Predictions of a model fitted to DFT for possibly hypothetical materials (not calculations)

When amorphous Si59N41 at 2.428 g/cm³ is calculated with ML-r2SCAN+rVV10 (remark: a learned potential made the glass), the formation energy is -0.61 eV/atom.
We ran ML-r2SCAN+rVV10 on non-crystalline ZrLaAlOxNy (Zr:La:Al = 61:25:14, O:N = 40:60) (remark: a learned potential made the glass) and found that its formation energy is -2.38 eV/atom.
When amorphous Al49Ti35Y16 oxide is calculated with ML-r2SCAN+rVV10 (remark: a learned potential made the glass), the formation energy is -3.38 eV/atom.
We ran ML-r2SCAN+rVV10 on amorphous Ge67Zr24Ba9 oxide (remark: a learned potential made the glass) and found that its formation energy is -2.30 eV/atom.
When amorphous Ga41La29Zn24Zr6 oxide is calculated with ML-r2SCAN+rVV10 (remark: a learned potential made the glass), the formation energy is -2.57 eV/atom.
When amorphous Ga10W90 is calculated with ML-r2SCAN+rVV10 (remark: a learned potential made the glass), the formation energy is 0.39 eV/atom.
When non-crystalline Al0.74Ti0.17Ca0.09O1.54 is calculated with ML-r2SCAN+rVV10 (remark: a learned potential made the glass), the formation energy is -3.26 eV/atom.
We ran ML-r2SCAN+rVV10 on non-crystalline Ba0.35Sb0.23S0.42 (remark: a learned potential made the glass) and found that its formation energy is -1.31 eV/atom.